Estimates for ideal, clean interfaces

Q: What does ML-r2SCAN+rVV10 give for Pm-3m NiAl(111) on P21/m TiS3(001) (remark: this method failed a lab check: work of separation)?
A: The interface separation energy is 1.72 J m-2.

Task: estimate the ML-r2SCAN+rVV10 result for Fm-3m HfN(100) on Fd-3m PrMg2(111).
Answer: interface separation energy 1.84 J m-2

Q: What does ML-r2SCAN+rVV10 give for Pmmn Cu3Sn(100) on P-3m1 Nd2O2S(0001) (remark: this method failed a lab check: work of separation)?
A: The interface separation energy is 0.7 J m-2.

Q: What does ML-r2SCAN+rVV10 give for Ho(0001) (P6<sub>3</sub>/mmc) on Os(0001) (P6<sub>3</sub>/mmc)?
A: The interface separation energy is 4.33 J m-2.

Q: What does ML-r2SCAN+rVV10 give for Fm-3m ScS(100) on C2/m Sr2Ru3O10(100)?
A: The interface separation energy is 3.3 J m-2.

Task: estimate the ML-r2SCAN+rVV10 result for R3m MoS2(0001) on Fm-3m K2PdCl6(100).
Answer: interface separation energy 0.18 J m-2

Q: What does ML-r2SCAN+rVV10 give for Pm-3m ScPt3(100) on Pnma NdRhO3(001) (remark: this method failed a lab check: work of separation)?
A: The interface separation energy is 3.04 J m-2.

Task: estimate the ML-r2SCAN+rVV10 result for a Ba(110) coating on Al-terminated LiAlO<sub>2</sub>(101) (remark: this method failed a lab check: a work of adhesion's change between two substrates).
Answer: work of interfacial separation per unit area 1.63 J m-2

Task: estimate the ML-r2SCAN+rVV10 result for Cu<sub>15</sub>Si<sub>4</sub>(100) (I-43d) on MgAu(100) (Pm-3m).
Answer: interface separation energy 2.44 J m-2

Q: What does ML-r2SCAN+rVV10 give for CsAu(110) (Pm-3m) on GaSb(100) (F-43m)?
A: The interface separation energy is 0.74 J m-2.

Q: What does ML-r2SCAN+rVV10 give for Bi(0001) on CaSnO3(001) (orthorhombic perovskite structure) (remark: this method failed a lab check: a work of adhesion's change between two substrates)?
A: The work of interfacial separation per unit area is 0.47 J m-2.

Q: What does ML-r2SCAN+rVV10 give for Cmcm Nb2B3(111) on P-3m1 MgBr2(0001) (remark: this method failed a lab check: work of separation)?
A: The interface separation energy is 0.39 J m-2.